Machine-learning estimates, not calculations

ML-HSE06 run on 4H-silicon carbide, O–Bi complex (O(C)–Bi(C)) finished: binding energy E_b for Bi(C)[+1] + O(C)[0] → (Bi(C)–O(C))[+1] (energy cost of separating the pair) = 1.6 eV
ML-estimated HSE06 run on m-hafnium oxide, vacancy–Ag complex (Va(Hf)–Ag(Hf)) finished: binding energy E_b for Ag(Hf)[-2] + Va(Hf)[-4] → (Ag(Hf)–Va(Hf))[-6] (energy cost of separating the pair) = -0.66 eV